formula & space group & system & functional & result \\
\hline
Ba2IrGa & R3m & - & ML-r2SCAN+rVV10 & plasma frequency 2.57 eV \\
Ir & Fm-3m & dilute Si solute & ML-r²SCAN & heat of solution from its element -0.43 eV \\